Estimates for ideal, clean interfaces

- Fm-3m Xe(100) on P42/mnm SnO2(100): ML-predicted r2SCAN+rVV10 work of separation (WoS) 0.17 J/m2
- Ba2ZrS4(001) (I4/mmm) deposited on NdPdBi(110) (F-43m): ML-predicted r2SCAN+rVV10 work of separation (WoS) 0.83 J/m2
- R-3m PdCoO2(01-15) on Fddd Sc2Te3(001): ML-predicted r2SCAN+rVV10 (remark: this method failed a lab check: work of separation) work of separation (WoS) 1.49 J/m2
- Cr5B3(001) (I4/mcm) deposited on PbTiO3(100) (Pm-3m): ML-predicted r2SCAN+rVV10 (remark: this method failed a lab check: work of separation) work of separation (WoS) 4.06 J/m2
- Sn(100) (I41/amd) deposited on Ta3B2(110) (P4/mbm): ML-predicted r2SCAN+rVV10 work of separation (WoS) 3.26 J/m2
- MoGe2(101) (Pnma) deposited on Ru(10-10) (P63/mmc): ML-predicted r2SCAN+rVV10 work of separation (WoS) 4.07 J/m2
- LaS(100) (Fm-3m) deposited on Ti(10-11) (P63/mmc): ML-predicted r2SCAN+rVV10 work of separation (WoS) 1.91 J/m2
- TaNi2(110) (I4/mmm) deposited on AlP(111)A (F-43m): ML-predicted r2SCAN+rVV10 (remark: this method failed a lab check: work of separation) work of separation (WoS) 3.09 J/m2
- Nb2B3(111) (Cmcm) deposited on TaN(100) (Fm-3m): ML-predicted r2SCAN+rVV10 work of separation (WoS) 3.31 J/m2
- SrHg(100) (Pm-3m) deposited on Ga(001) (Cmce): ML-predicted r2SCAN+rVV10 work of separation (WoS) 1.89 J/m2
- Pbcn V2C(110) on Ia-3 Lu2O3(110): ML-predicted r2SCAN+rVV10 (remark: this method failed a lab check: work of separation) work of separation (WoS) 2.88 J/m2
- Ta2GaC(0001) (P63/mmc) deposited on Tl2O(0001) (R-3m): ML-predicted r2SCAN+rVV10 (remark: this method failed a lab check: work of separation) work of separation (WoS) 1.47 J/m2
- PdAs2(110) (Pa-3) deposited on YGe(010) (Cmcm): ML-predicted r2SCAN+rVV10 work of separation (WoS) 2.17 J/m2
- LaCuO3(11-20) (R-3c) deposited on AlP(110) (F-43m): ML-predicted r2SCAN+rVV10 (remark: this method failed a lab check: work of separation) work of separation (WoS) 3.2 J/m2
- MoP(10-10) (P-6m2) deposited on Co2MnSi(110) (Fm-3m): ML-predicted r2SCAN+rVV10 work of separation (WoS) 3.19 J/m2
- LuPd(100) (Pm-3m) deposited on LaSn3(100) (Pm-3m): ML-predicted r2SCAN+rVV10 work of separation (WoS) 3.01 J/m2